According to ML-r²SCAN, ScCo2AuCu in P4/mmm has a lowest of the three principal unscreened plasma energies of 2.8 eV.

At the ML-r²SCAN level, FeNi₄Pd in P6/mmm, #191 shows a lowest of the three principal unscreened plasma energies of 5.6 eV.